Formula, Symmetry, System, Method, Remark, Result
MgV/a-HfO2, -, -, ML-r²SCAN, a learned potential made the glass, work of separation with slabs frozen at the interface geometry 1.9 J/m^2
C8H8Cu2N8, "P2_1/c, No. 14", O_N defect, ML-r2SCAN+rVV10 with HSE06 band edges, further charges may be stable, (0/-1) acceptor level above the valence band 3.5 eV
BeAl4S7, "C2/m, No. 12", -, "ML-r2SCAN+rVV10, quasi-harmonic to first order", -, direction-averaged linear expansion coefficient α_L(300 K) computed with the r2SCAN functional 10 ppm/K
Al0.1875Ga0.8125Sb/In0.625Ga0.375As on GaP0.0625Sb0.9375(001), -, -, ML-HSE06 + spin-orbit coupling, this method failed a lab check, valence band offset E_v(Al0.1875Ga0.8125Sb) − E_v(In0.625Ga0.375As) 0.4 eV
NaHoSe2, "R-3m, No. 166", "(01-12) surface, from the bulk band edges", ML-r²SCAN, 4f levels left out, ionization potential 5.6 eV
crystalline Y3Zr on amorphous HfO2 with 4.5 O/nm² between them, -, -, ML-r²SCAN, a learned potential made the glass, work of separation with slabs frozen at the interface geometry 3.9 J/m^2
K3Ca2SbO6, "C2/m, No. 12", "(10-1) surface, from the bulk band edges", ML-HSE06, -, ionization potential 4.9 eV
W5Bi3, "I4/mcm, No. 140", (211) surface, ML-LDA, -, surface formation energy 0.6 J/m^2
La3ScO6, "R-3, No. 148", -, ML-HSE06, -, E_form -3.6 eV per atom
LiAlSiSe4, "I-4, No. 82", -, ML-r²SCAN, without LO-TO splitting, highest phonon wavenumber at q = 0 (without LO–TO splitting) 450 cm^-1
NiAl(110) on MgTiO3(10−14) (ilmenite structure), -, -, ML-r2SCAN+rVV10, this method failed a lab check, ideal work of separation (W_sep) 1.0 J/m^2
Ho3Cu7Si4, "C2/m, No. 12", -, ML-r²SCAN, -, E_form -0.5 eV per atom
amorphous SiO2/HfO2 with an oxide layer of 50% Al and 50% Sn, -, -, ML-r²SCAN, a learned potential made the glass; this method failed a lab check; the HfO2 is largely crystalline, ΔV_th 0.05 V
Zr5Co2Cu, I4/mcm, -, "ML-r2SCAN, quasi-harmonic to first order", -, direction-averaged linear expansion coefficient α_L(300 K) computed with the r2SCAN functional 10 ppm/K
BaZrO3/SrTiO3 interface on a (001) Sr0.5Pb0.5Zr0.75Sn0.25O3 substrate, -, -, an ML model of a dielectric-dependent hybrid + spin-orbit coupling, this method failed a lab check, conduction band offset E_c(SrTiO3) − E_c(BaZrO3) -1.4 eV
Sr2BiInS5, Cmc21, -, ML-r2SCAN+rVV10, -, m_e* 0.4 m_e
"glassy GeO2–Al2O3–Sc2O3 (75 mol% GeO2, 18.8 mol% Al2O3, 6.3 mol% Sc2O3)", -, -, ML-r²SCAN, a learned potential made the glass, predicted E_g including tail states 3.7 eV
Ba3GaTiN4, "Cmcm, No. 63", -, ML-r²SCAN, -, predicted electronic band gap 0.0 eV
Cs15As3P2, "P4_122, No. 91", (111) surface, ML-r2SCAN+rVV10, -, ionization potential 1.6 eV
Nb3Mn8Al, "Fmm2, No. 42", (111) surface, ML-RPBE, -, E_ad of H using RPBE -0.8 eV
glassy La0.34Al0.33Zr0.2Hf0.13O0.85N0.54, -, -, ML-r²SCAN, a learned potential made the glass, static dielectric constant 21
Pb2Zr3O8, "C2/m, No. 12", "Pb vacancy migration, ion charge: 2, path: the easiest", ML-r2SCAN+rVV10 on a learned potential's paths, -, migration barrier 1.2 eV
K16Ge7RuF48, "Pc, No. 7", -, ML-r2SCAN0, -, E_form -2.9 eV per atom
Li2CuBr3, "Imm2, No. 44", -, ML-r²SCAN, -, high-frequency dielectric constant ε_∞ (r2SCAN) 3.2
CoFeO(CrO4), "Pnma, No. 62", "(201) surface, from the bulk band edges", ML-r2SCAN+U, -, ionization potential 6.3 eV
GeIn2Bi2, "Cmcm, No. 63", (010) surface, ML-r²SCAN, -, workfunction 4.0 eV
Co2CuSi8Ni, "I4_1/amd, No. 141", -, ML-r²SCAN, -, shear modulus of elasticity 75 GPa
Ni(111)/CrB4(001) interface, -, -, ML-r2SCAN+rVV10, this method failed a lab check, separation work 4.7 J/m^2
BaGdIO6, "P312, No. 149", -, ML-r²SCAN, -, predicted electronic band gap 3.0 eV
Mo2Sb2O11, "R32, No. 155", "(01-12) surface, from the bulk band edges", ML-r²SCAN, -, ionization potential 9.7 eV
Li4(OH)3I, "P2_1/m, No. 11", -, ML-r²SCAN, -, high-frequency relative permittivity 2.5
amorphous Se76Mg24 oxide, -, -, an ML model of a learned potential, -, volumetric mass density 3.5 g/cm³